Predictions of a model fitted to DFT for possibly hypothetical materials (not simulated directly):

Q: What does ML-r²SCAN+rVV10 with HSE06 band edges give for CuZn(110) on HfSiO4(101) (zircon structure)?
A: The Schottky barrier to the conduction band is 3.51 eV.

Q: What does ML-r²SCAN and r²SCAN+rVV10 give for HfZr3O4F8 (space group C2/m, #12)?
A: The static dielectric constant κ is 13.4.

Q: What does ML-r²SCAN+rVV10 with HSE06 band edges give for P3121 Se(10-10) on R-3m B6P(10-11)?
A: The valence band offset E_v(Se) − E_v(B6P) is 1.39 eV.

Q: What does ML-r²SCAN give for the chromium platinum nitride Cr3Pt2N2 (space group Pmmn, #59)?
A: The electrical resistivity at 300 K is 39.5 uOhm cm.

Task: estimate the ML-r²SCAN result for Mo solute in Ru at 600 K.
Answer: free energy change per solute atom on segregation from the bulk to grain boundaries -0.15 eV

Q: What does ML-r²SCAN give for the yttrium gallium silicide Y2GaSi (space group P21/m, #11)?
A: The bulk modulus is 83 GPa.

Task: estimate the ML-r²SCAN result for Na2Ra2B10O17(OH)2 (space group C2).
Answer: bulk modulus 78 GPa

Q: What does ML-r²SCAN+rVV10 give for a-GeAsSe (atomic ratio Ge:As:Se = 19:47:34) (remark: a learned potential made the glass)?
A: The Young's modulus is 23.2 GPa.

Q: What does ML-r²SCAN+rVV10 with HSE06 band edges give for SiC2N4(100) covered by MgAg(100), lattice match 2 (remark: this method failed a lab check)?
A: The Schottky barrier to the conduction band is 2.40 eV.

Q: What does ML-HSE give for B on Ge's site in GeSe2 (space group Ibam) (remark: further charges may be stable)?
A: The (1+/0) level relative to the valence band maximum is 0.27 eV.

Task: estimate the ML-r²SCAN+rVV10 result for a-Zr–Ta–Al–Ti–O (18.5 at.% Zr, 6 at.% Ta, 4.6 at.% Al, 4 at.% Ti and 66.9 at.% O) (remark: a learned potential made the glass).
Answer: density (d) 5.64 g cm⁻³

Task: estimate the ML-r²SCAN+rVV10 with HSE06 band edges result for Cu2ZnGeSe4(101) covered by PtCoO2(01-12) (remark: this method failed a lab check).
Answer: Schottky barrier to the conduction band 0.17 eV